Rough figures, taken from calculations and perturbed at random.

For the P42/mnm SnO2(100)/P213 FeSi(100) interface, the approximate r2SCAN+rVV10 with HSE06 band edges valence band offset (SnO2 relative to FeSi) is -2.7 eV.
Estimated valence band offset (Cs2GeF6 relative to K2Pt) for the Fm-3m Cs2GeF6(111)/Fm-3m K2Pt(111) interface (approximate r2SCAN+rVV10 with HSE06 band edges): about -7.02 eV.
Method: approximate r2SCAN+rVV10 with HSE06 band edges; property: valence band offset (LiOH relative to Si); structure: the P4/nmm LiOH(001)/Fd-3m Si(100) interface; value: -1.14 eV.
The approximate r2SCAN+rVV10 with HSE06 band edges result for the valence band offset (ZrCoBi relative to ScNiBi) of the F-43m ZrCoBi(110)/F-43m ScNiBi(110) interface is about -0.57 eV.
As for the Pa-3 SrN2O6(100)/P-3m1 Sm2O2S(01-11) interface (remark: 4f levels left out), the valence band offset (SrN2O6 relative to Sm2O2S) with approximate r2SCAN+rVV10 with HSE06 band edges comes out at -3.0 eV.
Approximate r2SCAN+rVV10 with HSE06 band edges predicts the valence band offset (K2SnCl6 relative to B) for Fm-3m K2SnCl6(110) on R-3m B(11-20) to be about -3.90 eV.
In this work, the valence band offset (ScAlN2 relative to CaF2) for Pmc21 ScAlN2(010) [wurtzite (10-10)] on Fm-3m CaF2(111) at the approximate r2SCAN+rVV10 with HSE06 band edges level is about 4.91 eV.
The approximate r2SCAN+rVV10 with HSE06 band edges prediction for the valence band offset (PbTe relative to Y2Si2O7) of the Fm-3m PbTe(110)/C2/m Y2Si2O7(010) interface is about 3.6 eV.
